ML estimates for materials that may not exist (not first-principles results)

Formula	Symmetry	System	Functional	Remark	Result
amorphous W35Nb35Zr30 oxide	-	-	ML-r²SCAN	a learned potential made the glass	ε(0) 15.3
In0.4375Ga0.5625Sb/AlSb on InP(001)	-	-	ML-HSE06 + SOC	this method failed a lab check	CBO (AlSb − In₀.₄₃₇₅Ga₀.₅₆₂₅Sb) 0.20 eV
Pb(111)–1L Bi₂Te₃ interface	-	-	ML-r2SCAN+rVV10 with HSE06 band edges	this method failed a lab check	φ_Bn -0.76 eV
ZnMg₃O₄	P4/mmm	gadolinium substitutional on zinc	ML-HSE06	further charges may be stable; 4f levels left out	transition level ε(+1/0) measured from the VBM 4.57 eV
SrY2WO7	P21/c	-	ML-HSE06	-	ε_inf 4.02
Ni₀.₄Co₀.₃₅Al₀.₁₃Zn₀.₁₂ glass	-	-	ML-r²SCAN	a learned potential made the glass	mass per unit volume 8.00 g/cc
InₓGa₁₋ₓN (x = 0.125)–AlₓGa₁₋ₓN (x = 0.875) heterointerface on ZnO(0001)	-	-	ML-HSE06 + SOC	this method failed a lab check	CBO (Al₀.₈₇₅Ga₀.₁₂₅N − In₀.₁₂₅Ga₀.₈₇₅N) 1.40 eV
Co(0001) on top of MgF₂(100)	-	-	ML-r2SCAN+rVV10 with HSE06 band edges	-	φ_Bn 3.00 eV
BiLi₅(101̄7)	R3̄m	-	an ML model of the study of adsorption in HSE06 (starting from r2SCAN+rVV10's structures)	-	O adsorption energy (HSE06) -2.20 eV
V(110) on top of BeAl₂O₄(100)	-	-	ML-r2SCAN+rVV10 with HSE06 band edges	-	φ_Bn 4.19 eV
Ca₅Ge₃ on an InAlAs₂(001) substrate	-	-	ML-r²SCAN	-	interfacial energy σ -0.70 J m-2
Pb₂ZrTiO₆(110) [perovskite (100)]/Si(110), fit 3	-	-	ML-r2SCAN+rVV10 with HSE06 band edges	-	VBO (Pb₂ZrTiO₆ − Si) -2.22 eV